CoGa₄La₂Zn₃ (P4̄m2, no. 115); ML-DFT-r2SCAN; visible light transmittance of a 10 nm film: 22.4 %
Ba₄SnTe₅ (R3̄m, no. 166), T = 300 K; ML-r²SCAN+rVV10; c-axis phonon thermal conductivity kph: 1.33 W/m·K
CsO₈Rb₃Ru₂ (P3̄m1, no. 164); ML-DFT-r2SCAN; energy offset of the next same-spin conduction band: 0.01 eV
Rb2AgPS4 (P-1); ML-r²SCAN + SOC; k-linear conduction-band spin-splitting coefficient: 0.0000 eV Å
ZrGeO₄(001) (I4₁/a) on a RbLuS₂(101̄4) (R3̄m) substrate; ML-r²SCAN+rVV10; interface dipole Δ: 0.80 eV
CaSb₅Y₄ (Immm, no. 71); ML-r²SCAN+rVV10; unscreened Drude plasma energy: 2.59 eV
HgLiPS₄ (P3₂21, no. 154); ML-DFT-r2SCAN; energy separation between the two highest valence bands: 0.113 eV
Mg₄Ti₄Zn (I4/mmm, no. 139); ML-DFT-r2SCAN; volume per atom: 19.0 Å³ per atom
N₄RbTcTh (P2₁/m, no. 11); ML-r²SCAN shifted to the HSE06 gap; long-wavelength refractive index: 2.33
InPSb (Sb fraction 0.3125)–InAlAs (In fraction 0.8125) heterointerface (substrate: InAs(001)); ML-HSE06 + SOC; estimated band gap of the second layer: 0.607 eV
Hf3Au4Si2 (P-62m); ML-DFT-r2SCAN; average interband ε₂ between 800 and 2500 nm: 23.3
Hf₂Si(001) (I4/mcm) on a BeO(101̄0) (P6₃mc) substrate; ML-r²SCAN+rVV10; interface dipole Δ: 0.96 eV
Ce₅Sn₃ (Fmmm, no. 69); ML-DFT-r2SCAN; interband contribution to ε2 at 1.25 eV: 23.8
MnHC₅O₄ (C2/m, no. 12); ML-DFT-r2SCAN; ΘCW: -65 K
UH9C10N4O8 (C2), at 300 K; ML-r²SCAN+rVV10; constant-volume heat capacity: 1.79 MJ/(m³ K)
Sc2AgSi2 (P4/mbm); ML-DFT-r2SCAN; DOS at EF: 0.503 per eV per atom
Ge₆Pd₄Rh₇ (Im3̄m, no. 229); ML-DFT-r2SCAN; density of states at the Fermi energy: 0.541 per eV per atom
C₁₅H₁₀N₄ (P1̄, no. 2); ML-r²SCAN+rVV10; average speed of sound: 2.28 km s⁻¹
CN₃Ta₄ (P6₃/mmc, no. 194); ML-DFT-r2SCAN; volume per atom: 10.8 Å³ per atom
Nb₃S₂ (Pnma, no. 62); ML-r²SCAN+rVV10; interband contribution to ε2 at 1 eV: 30.9
Mn₆Se₄Si (I4/mmm, no. 139); ML-r²SCAN+rVV10; Young modulus: 48.6 GPa
BiLiNpS₄ (Imma, no. 74); ML-r²SCAN+rVV10 shifted to the HSE06 gap; long-wavelength Δn: 0.101
AgGdO₃ (Pnma, no. 62), T = 300 K; ML-DFT-r2SCAN; c-axis phonon thermal conductivity kph: 5.2 W/m·K
Cu₅Fe₄Ho₈O₂₁ (P2₁/c, no. 14); ML-r²SCAN+U (remark: 4f levels left out); estimated V(dE_g/dV): -0.17 eV